Surrogate-model predictions

Compound & Theory & Ideal work of separation [J m⁻²] \\
\hline
I4/m Nb4N5(001) on Pm-3n Mo3Ge(100) & estimated r2SCAN+rVV10 & 3.4 \\